Properties predicted by machine learning (not calculations)

Q: What does ML-r2SCAN+U give for MgGeF6 (P-1) (at 300 K)?
A: The κL (isotopically pure) is 6.7 W/mK.

Task: estimate the ML-r2SCAN result for Ba3B2N4 (P4/mmm) (at 300 K).
Answer: κL (isotopically pure) 1.54 W/mK

Q: What does ML-r2SCAN give for Ba2Al2Se5 (Pbca)?
A: The isotopically pure average lattice thermal conductivity at 300 K (r2SCAN, BTE) is 0.88 W/mK.

Q: What does ML-r2SCAN+rVV10 give for Rb4La3SbS8 (Pmc21) (at 300 K)?
A: The κL (isotopically pure) is 1.11 W/mK.

Task: estimate the ML-r2SCAN+rVV10 result for MgBaS2 (P3m1) (at 300 K).
Answer: κL (isotopically pure) 5.2 W/mK

Task: estimate the ML-r2SCAN+rVV10 result for FrRe4PSe8I4 (C222) (temperature: 300).
Answer: isotopically pure average lattice thermal conductivity at 300 K (r2SCAN, BTE) 0.50 W/mK

Task: estimate the ML-r2SCAN result for CaTiTeSe6 (P-31c) (at 300 K).
Answer: κL (isotopically pure) 1.60 W/mK

Task: estimate the ML-r2SCAN result for Ac2O2S (Ia-3d) (temperature: 300).
Answer: isotopically pure average lattice thermal conductivity at 300 K (r2SCAN, BTE) 9.9 W/mK

Task: estimate the ML-r2SCAN result for CuGaTeS (Cm).
Answer: isotopically pure average lattice thermal conductivity at 300 K (r2SCAN, BTE) 8.1 W/mK

Task: estimate the ML-r2SCAN result for Pr2Ta2O7Cl2 (C2/m).
Answer: isotopically pure average lattice thermal conductivity at 300 K (r2SCAN, BTE) 6.7 W/mK

Q: What does ML-r2SCAN give for Zr3Pt4Sb4 (I-42m) (at 300 K)?
A: The κL (isotopically pure) is 8.8 W/mK.

Q: What does ML-r2SCAN give for KRb2Au3S6O24 (P-1) (at 300 K)?
A: The κL (isotopically pure) is 0.73 W/mK.

Q: What does ML-r2SCAN+rVV10 give for NaAsPtSe2S3 (P21) (at 300 K)?
A: The κL (isotopically pure) is 1.11 W/mK.

Q: What does ML-r2SCAN give for Cs3Rb3YBiS8 (P321)?
A: The isotopically pure average lattice thermal conductivity at 300 K (r2SCAN, BTE) is 0.59 W/mK.

Task: estimate the ML-r2SCAN result for K2ZnSiO4 (Pca21) (temperature: 300).
Answer: isotopically pure average lattice thermal conductivity at 300 K (r2SCAN, BTE) 1.15 W/mK

Q: What does ML-r2SCAN give for Na2Ag3P2Au3S8 (P21) (temperature: 300)?
A: The isotopically pure average lattice thermal conductivity at 300 K (r2SCAN, BTE) is 0.37 W/mK.

Task: estimate the ML-r2SCAN result for NaSnSb (R3m) (temperature: 300).
Answer: isotopically pure average lattice thermal conductivity at 300 K (r2SCAN, BTE) 1.90 W/mK

Q: What does ML-r2SCAN+U give for Mn7Ni6F32 (I4/m) (at 300 K)?
A: The κL (isotopically pure) is 3.3 W/mK.

Task: estimate the ML-r2SCAN result for Pm2ScIrS6 (C2).
Answer: isotopically pure average lattice thermal conductivity at 300 K (r2SCAN, BTE) 2.65 W/mK

Task: estimate the ML-r2SCAN+rVV10 result for RbK4At5 (Immm).
Answer: isotopically pure average lattice thermal conductivity at 300 K (r2SCAN, BTE) 0.66 W/mK

Q: What does ML-r2SCAN+rVV10 give for K2HgSe2 (Immm)?
A: The isotopically pure average lattice thermal conductivity at 300 K (r2SCAN, BTE) is 1.01 W/mK.

Q: What does ML-r2SCAN give for Hf3N4 (P63/m) (at 300 K)?
A: The κL (isotopically pure) is 11.9 W/mK.

Q: What does ML-r2SCAN+rVV10 give for Rb2ZnNbTe4 (Fddd) (temperature: 300)?
A: The isotopically pure average lattice thermal conductivity at 300 K (r2SCAN, BTE) is 0.42 W/mK.

Task: estimate the ML-r2SCAN result for Ag2CdGeSe4 (C2/m) (at 300 K).
Answer: κL (isotopically pure) 0.46 W/mK

Q: What does ML-r2SCAN+U give for ReSn(PO4)2 (P21/m) (at 300 K)?
A: The κL (isotopically pure) is 2.81 W/mK.

Q: What does ML-r2SCAN give for Sr4GeP4 (P42/nmc)?
A: The isotopically pure average lattice thermal conductivity at 300 K (r2SCAN, BTE) is 3.4 W/mK.

Q: What does ML-r2SCAN give for K3AlPtF10 (Pnma) (at 300 K)?
A: The κL (isotopically pure) is 0.75 W/mK.

Q: What does ML-r2SCAN+rVV10 give for Zn5Al4S11 (P1)?
A: The isotopically pure average lattice thermal conductivity at 300 K (r2SCAN, BTE) is 10.2 W/mK.

Q: What does ML-r2SCAN+rVV10 give for Sb2SiS6 (Pnn2) (at 300 K)?
A: The κL (isotopically pure) is 1.10 W/mK.

Task: estimate the ML-r2SCAN result for LiBe2BSe4 (I-4) (temperature: 300).
Answer: isotopically pure average lattice thermal conductivity at 300 K (r2SCAN, BTE) 29.0 W/mK

Task: estimate the ML-r2SCAN+rVV10 result for Sm3AlTe4Se2 (C2/m) (temperature: 300).
Answer: isotopically pure average lattice thermal conductivity at 300 K (r2SCAN, BTE) 1.22 W/mK

Q: What does ML-r2SCAN+rVV10 give for TaS2Br2 (P-1) (at 300 K)?
A: The κL (isotopically pure) is 4.8 W/mK.